Surrogate-model predictions

ML-predicted HSE06 predicts that interstitial manganese paired with interstitial carbon in cubic boron nitride has an E_b (isolated defects minus complex) for Fermi level in the middle of the gap of 3.1 eV.
ML-estimated HSE06 gives Pt on Si's site next to interstitial O in 4H-SiC (space group P63mc) an E_b (isolated defects minus complex) for neutral pair from neutral constituents of 1.06 eV.
estimated HSE06 gives Si on Ge's site next to interstitial Co in diamond-cubic Ge (space group Fd-3m) an E_b (isolated defects minus complex) for Fermi level at the conduction band minimum of 0.04 eV.
estimated HSE06 gives interstitial copper paired with strontium at the aluminum position in α-alumina (space group R-3c) an E_b (isolated defects minus complex) for neutral pair from neutral constituents of 7.29 eV.
ML-predicted HSE06 predicts that chlorine at the oxygen position paired with arsenic at the oxygen position in rutile titanium dioxide (space group P4₂/mnm) has an E_b (isolated defects minus complex) for As_O′ + Cl_O• -> (As_O–Cl_O)× of 0.13 eV.
estimated HSE06 predicts that interstitial manganese paired with calcium at the aluminum position in AlN (aluminum nitride) has an E_b (isolated defects minus complex) for Ca_Al′ + Mnᵢ× -> (Ca_Al–Mnᵢ)′ of 0.37 eV.
ML-estimated HSE06 predicts that interstitial iron paired with tin at the hafnium position in monoclinic hafnium oxide (space group P2₁/c) has an E_b (isolated defects minus complex) for neutral pair from neutral constituents of 0.24 eV.
ML-estimated HSE06 gives interstitial iron paired with oxygen at the phosphorus position in InP (indium phosphide) an E_b (isolated defects minus complex) for Fermi level at the valence band maximum of -0.36 eV.
surrogate HSE06 predicts that Ag on Zn's site next to As on O's site in wurtzite ZnO (space group P63mc) has an E_b (isolated defects minus complex) for neutral pair from neutral constituents of 1.24 eV.
surrogate HSE06 predicts that titanium at the zirconium position paired with boron at the zirconium position in monoclinic zirconia (space group P2₁/c) has an E_b (isolated defects minus complex) for B_Zr•• + Ti_Zr× -> (B_Zr–Ti_Zr)•• of 0.4 eV.
surrogate HSE06 predicts that interstitial copper paired with platinum at a substitutional site in Si (silicon) has an E_b (isolated defects minus complex) for Fermi level in the middle of the gap of 0.58 eV.
ML-HSE06 predicts that interstitial carbon paired with molybdenum at the gallium position in beta-gallium oxide has an E_b (isolated defects minus complex) for Mo_Ga× + Cᵢ× -> (Mo_Ga–Cᵢ)× of 0.63 eV.
surrogate HSE06 predicts that a silicon monovacancy paired with carbon at the oxygen position in α-quartz silica (space group P3₂21) has an E_b (isolated defects minus complex) for neutral pair from neutral constituents of 6.77 eV.
ML-HSE06 predicts that zirconium at the aluminum position paired with hafnium at the lanthanum position in rhombohedral perovskite lanthanum aluminate has an E_b (isolated defects minus complex) for neutral pair from neutral constituents of 0.42 eV.
estimated HSE06 gives tellurium at the oxygen position paired with gallium at the silicon position in zircon-type ZrSiO₄ an E_b (isolated defects minus complex) for Ga_Si′ + Te_O× -> (Ga_Si–Te_O)′ of 0.35 eV.
estimated HSE06 gives Sb on Ga's site next to W on In's site in InGaZnO4 (space group P2/m) (an ordered alloy) an E_b (isolated defects minus complex) for Sb_Ga•• + W_In• + e⁻ -> (Sb_Ga–W_In)•• of -0.37 eV.
ML-predicted HSE06 gives lutetium at the yttrium position paired with fluorine at the oxygen position in C-type yttrium oxide an E_b (isolated defects minus complex) for F_O′ + Lu_Y× -> (F_O–Lu_Y)′ of 0.05 eV.
ML-predicted HSE06 predicts that interstitial sodium paired with oxygen at a substitutional site in diamond (carbon) has an E_b (isolated defects minus complex) for O_C× + Naᵢ• -> (O_C–Naᵢ)• of 1.48 eV.
ML-HSE06 gives interstitial cobalt paired with tungsten at the gallium position in GaAs (gallium arsenide) an E_b (isolated defects minus complex) for neutral pair from neutral constituents of 0.76 eV.
estimated HSE06 predicts that P on Ga's site next to Si on Ga's site in wurtzite GaN (space group P63mc) has an E_b (isolated defects minus complex) for P_Ga× + Si_Ga• -> (P_Ga–Si_Ga)• of 0.33 eV.
ML-HSE06 predicts that tellurium at the oxygen position paired with nitrogen at the oxygen position in α-tin monoxide (space group P4/nmm) has an E_b (isolated defects minus complex) for N_O′ + Te_O× + h⁺ -> (N_O–Te_O)× of 0.4 eV.
ML-HSE06 gives sulfur at the silicon position paired with niobium at the germanium position in zinc-blende Si₀.₅Ge₀.₅ (alloy with ordered site occupancy) an E_b (isolated defects minus complex) for Nb_Ge• + S_Si• -> (Nb_Ge–S_Si)•• of 0.52 eV.
ML-predicted HSE06 gives sulfur at the oxygen position paired with fluorine at the oxygen position in argutite (germanium dioxide) an E_b (isolated defects minus complex) for Fermi level at the conduction band minimum of 0.26 eV.
ML-estimated HSE06 gives iron at the silicon position paired with carbon at the silicon position in hafnon (hafnium silicate) an E_b (isolated defects minus complex) for C_Si′′ + Fe_Si′′ -> (C_Si–Fe_Si)′′′′ of -0.57 eV.